Learned estimates of DFT results for materials that may not exist (not calculations)

Zr3In/O-terminated diamond (001); ML-r²SCAN with HSE06 band edges (remark: this method failed a lab check); n-type Schottky barrier height: 3.20 eV
In3LiTh2Br9 (P-3m1); ML-DFT-HSE06; predicted energy gap: 0.36 eV
monoclinic KCoMnTe2 (Cc); ML-DFT-r2SCAN; ε∞ (r2SCAN): 7.35
trigonal Ba3Os4Ge2 (P3m1); ML-DFT-r2SCAN; B0: 52 GPa
monoclinic Ta3Fe2Co5B3(001) surface (C2/m); ML-DFT-PBEsol; vacuum work function: 4.61 eV
a-GeO2-SnO2-SiO2 (molar ratio 63:29:8); ML-DFT-r2SCAN (remark: a learned potential made the glass); static k value: 8.1
Sc3Pd4 (R-3); ML-DFT-r2SCAN; ħω_p: 3.28 eV
orthorhombic BaZn2O3 (Cmc2_1); ML-HSE06, on the structure from r²SCAN; high-frequency dielectric constant: 3.66